A fitted model's guesses for materials that may not exist:

ML-r2SCAN+rVV10 predicts that amorphous Ni74Si26 at 2.605 g/cm³ (remark: a learned potential made the glass) has a Young's modulus of elasticity of 175 GPa.
ML-r2SCAN+rVV10 gives non-crystalline Hf0.59In0.41O1.33N0.31 (remark: a learned potential made the glass) a Young's modulus of elasticity of 130 GPa.
ML-r2SCAN+rVV10 predicts that amorphous Ta45Pb30Ti25 oxide (remark: a learned potential made the glass) has a Young's modulus of elasticity of 65 GPa.
ML-r2SCAN+rVV10 gives non-crystalline Se87As13 (remark: a learned potential made the glass) a Young's modulus of elasticity of 12 GPa.